Estimates, from a fitted model

# ML-estimated bulk modulus K [GPa]; ML-estimated characteristic Debye temperature [kelvins]
zinc tetraphosphide: 71 400
NdNiP: 113 327
Nb2Pt3: 251 342
Ag0.6Au0.4: 132 204
KCdZn2F7 (Fd-3m): 72 335
Rb2Mg(CO3)2: 49.8 356
SrNb2Ru (P63/mmc): 89 232
Lu3Te4: 44.7 183